Compound, Theory, Free energy change per solute atom on segregation from the bulk to grain boundaries [eV]
Al host with W solute at T = 650 K, ML-r2SCAN, -0.35
W host with Mn solute at T = 500 K, ML-r2SCAN, -0.67
P in Al at 450 K, ML-r2SCAN, -0.61
Ag host with H solute at T = 600 K, ML-r2SCAN, 0.00
Co host with Cd solute at T = 750 K, ML-r2SCAN, -0.67
Pt host with Au solute at T = 650 K, ML-r2SCAN, -0.16
Ir host with La solute at T = 900 K, ML-r2SCAN, -2.18
V dissolved in Co (hcp) at 400 K, ML-r2SCAN, -0.18